Estimates, from a fitted model

For each compound: ML-estimated bulk modulus B [GPa]; ML-estimated melting point [K]; ML-estimated total thermal conductivity [W/mK]; ML-estimated Youngs modulus [GPa]; ML-estimated average atomic volume [Å³]
BaS4W: 29 1301 1.5 29.1 27
Yb2Mn2TlGaS9: 50 1241 1.6 52 23
GeTa₂O₆: 140 1680 2.7 177 12.3
K₃H: 5.5 440 48 5.4 46
Br₄O: 9 265 1.0 12.2 29
Co₂Zn₂Ti₃O₁₀: 170 1688 2.7 188 10.6
Ca₃P₄S₃O₂₂: 53 1075 2.3 69 12.8
Re₂.₉₅Cr₀.₀₅Li: 250 2252 37 289 14.3